* Be<sub>2</sub>P<sub>2</sub>S<sub>7</sub> [C2]: ML-DFT (r2SCAN) valence-band hole effective mass 1.19 m₀
* BaSr<sub>2</sub>TeO<sub>6</sub> [P2<sub>1</sub>/c]: ML-DFT (r2SCAN) valence-band hole effective mass 6.0 m₀
* ZnInVO4 [Imma]: ML-r²SCAN+U valence-band hole effective mass 5.3 m₀
* K<sub>4</sub>Zr<sub>5</sub>O<sub>12</sub> [P-3m1]: ML-r²SCAN+rVV10 valence-band hole effective mass 2.30 m₀
* Cs<sub>3</sub>K<sub>2</sub>NpO<sub>6</sub> [C2/m]: ML-DFT (r2SCAN) valence-band hole effective mass 4.0 m₀
* NaNb<sub>2</sub>O<sub>6</sub> [P2<sub>1</sub>/c]: ML-DFT (r2SCAN) valence-band hole effective mass 6.6 m₀
* SrHg2PdF8 [P2/m]: ML-DFT (r2SCAN) valence-band hole effective mass 6.5 m₀
* SrMgSbF [P4/nmm]: ML-r²SCAN+rVV10 valence-band hole effective mass 0.55 m₀
* La3SiN4F [Pnma]: ML-DFT (r2SCAN) valence-band hole effective mass 1.52 m₀
* YH2Br [C2/c]: ML-r²SCAN+rVV10 valence-band hole effective mass 0.43 m₀
* Cu<sub>2</sub>SiO<sub>4</sub> [P4/nmm]: ML-r²SCAN+U valence-band hole effective mass 4.4 m₀
* Cu<sub>2</sub>ZrSnS<sub>4</sub> [I-42m]: ML-DFT (r2SCAN) valence-band hole effective mass 1.25 m₀
* BeMnSe<sub>2</sub> [R-3m]: ML-DFT (r2SCAN) valence-band hole effective mass 0.51 m₀
* Y<sub>3</sub>MoO<sub>6</sub> [R-3]: ML-DFT (r2SCAN) valence-band hole effective mass 10.0 m₀
* Cs<sub>2</sub>GeO<sub>2</sub> [P-1]: ML-r²SCAN+rVV10 valence-band hole effective mass 1.91 m₀
* La2Mg2Te5 [R-3m]: ML-r²SCAN+rVV10 valence-band hole effective mass 0.87 m₀